# Approximate values from a learned model for real and hypothetical materials (not simulated directly)

When monolayer MoS2 on Pt(110) is calculated with ML-r2SCAN+rVV10 with HSE06 band edges (remark: this method failed a lab check), the n-SBH is 0.89 eV.